Estimates, from a fitted model

Columns: ML-estimated phonon thermal conductivity [W/(m K)]; ML-estimated formation enthalpy [eV/atom]
orthorhombic La5(SiSn)2 [Cmce] | 1.87, -0.81
TaFeSn | 5.9, -0.08
Ag0.92InK0.08Se2 | 0.349, -0.48
ZnGeSb2 | 7.3, -0.08
Sr6Mg6GaP9 | 2.09, -1.09
orthorhombic La5Ga2Sb6 [Pbam] | 1.91, -1.09
RuGe0.06Sb2Te0.94 | 1.51, -0.29
NiPbW | 3.60, 0.20
AgBiCaSe3 | 0.64, -0.88
CsTb6.75Pr2.25Cd4Se18 | 1.42, -1.74
Ag0.5CrHg0.5Se2 | 0.85, -0.50
Li5CuSb2 | 1.60, -0.56
BeKSb | 5.4, -0.32
ZrFeW | 13.4, -0.15
HGa3 | 3.67, -0.02
Sm2BaSe4 | 1.76, -2.23